Machine-learning estimates, not calculations

tetragonal ZrSiS(001)/cubic NbN(100) interface / estimated r²SCAN+rVV10 / work of separation (WoS): 1.2 J/m2
P63/mmc Dy(0001) on Cmcm TaB(001) / estimated r²SCAN+rVV10 / work of separation (WoS): 3.5 J/m2
cubic Mg$_2$Ge(110)/hexagonal AlN(11$\bar{2}$0) interface / estimated r²SCAN+rVV10 / work of separation (WoS): 1.4 J/m2
B2 HoRh(110)/tetragonal TiAl(110) interface / estimated r²SCAN+rVV10 / work of separation (WoS): 2.9 J/m2
rhombohedral BiI$_3$(01$\bar{1}$2)/trigonal La$_2$O$_2$S(01$\bar{1}$1) interface / estimated r²SCAN+rVV10 / work of separation (WoS): 0.5 J/m2
P4/mmm TiAlN2(110) [rock salt (100)] on Ima2 Sr2In2O5(100) / estimated r²SCAN+rVV10 (remark: this method failed a lab check: work of separation) / work of separation (WoS): 2.2 J/m2
Cu(001) on LiGaO$_2$(100) (β-NaFeO2 type) / estimated r²SCAN+rVV10 (remark: this method failed a lab check: a work of adhesion's change between two substrates) / interfacial cleavage energy: 1.8 J/m2
rhombohedral PtTe(0001)/tetragonal YB$_4$(100) interface / estimated r²SCAN+rVV10 / work of separation (WoS): 1.7 J/m2
TaN(10$\bar{1}$0) (P$\bar{6}$2m)/tetragonal CoPt(100) interface / estimated r²SCAN+rVV10 / work of separation (WoS): 4.3 J/m2
P63/mmc Tb(0001) on Pm-3m Sc3InN(110) / estimated r²SCAN+rVV10 / work of separation (WoS): 2.3 J/m2
α-Th(100)/hexagonal Ru(0001) interface / estimated r²SCAN+rVV10 / work of separation (WoS): 4 J/m2
tetragonal TiAl(110)/cubic TaIr$_3$(100) interface / estimated r²SCAN+rVV10 / work of separation (WoS): 6.6 J/m2
Ba(110) on ZrSiO$_4$(101) (zircon type) / estimated r²SCAN+rVV10 (remark: this method failed a lab check: a work of adhesion's change between two substrates) / interfacial cleavage energy: 1.4 J/m2
P212121 ZnO2H2(001) on Fm-3m Na2Te(110) / estimated r²SCAN+rVV10 / work of separation (WoS): 0.9 J/m2
rutile IrO$_2$(100)/cubic Pd$_{16}$S$_7$(110) interface / estimated r²SCAN+rVV10 / work of separation (WoS): 2.4 J/m2
Fm-3m SrSe(100) on R-3m RbLaS2(10-14) / estimated r²SCAN+rVV10 / work of separation (WoS): 0.9 J/m2
Fm-3m Ir2P(100) on Pm-3m TlBr(110) / estimated r²SCAN+rVV10 (remark: this method failed a lab check: work of separation) / work of separation (WoS): 1.3 J/m2
L12 CuAu$_3$(111)/trigonal HfSe$_2$(0001) interface / estimated r²SCAN+rVV10 (remark: this method failed a lab check: work of separation) / work of separation (WoS): 0.6 J/m2
Zr(0001) on ZnF$_2$(100) (rutile type) / estimated r²SCAN+rVV10 (remark: this method has passed no lab check, and failed one on pairs that react) / interfacial cleavage energy: 2.9 J/m2
cubic LaSn$_3$(111)/NaCl-type LiH(100) interface / estimated r²SCAN+rVV10 (remark: this method failed a lab check: work of separation) / work of separation (WoS): 0.4 J/m2
hexagonal Zr$_5$Al$_3$C(10$\bar{1}$0)/chalcopyrite MgGeAs$_2$(110) interface / estimated r²SCAN+rVV10 (remark: this method failed a lab check: work of separation) / work of separation (WoS): 2.2 J/m2
trigonal Cs$_2$PtC$_2$(10$\bar{1}$0)/trigonal Ho$_2$O$_2$Se(01$\bar{1}$1) interface / estimated r²SCAN+rVV10 / work of separation (WoS): 0.3 J/m2
AgMg(110) on YF$_3$(111) (β-YF3 type) / estimated r²SCAN+rVV10 (remark: this method failed a lab check: a work of adhesion's change between two substrates) / interfacial cleavage energy: 0.7 J/m2
hexagonal Ru(0001)/rhombohedral RbDyS$_2$(10$\bar{1}$4) interface / estimated r²SCAN+rVV10 (remark: this method failed a lab check: work of separation) / work of separation (WoS): 1.7 J/m2